Machine-learning estimates, not calculations

{"formula": "YN(100) with a MgPd(100) overlayer", "xc": "surrogate r2SCAN+rVV10", "remark": "this method failed a lab check: work of separation", "interfacial work of separation [J m⁻²]": 1.7}